Estimates from a network trained on simulations:

[ML-r²SCAN] monoclinic Bi₁₇O₄₃P₅Zn₅ [Cm]: formation energy with SOC = -1.6 eV/atom
[ML-r²SCAN] orthorhombic Ag₃Ca₃Mg₅Sr [Pmc2₁]: formation energy with SOC = -0.2 eV/atom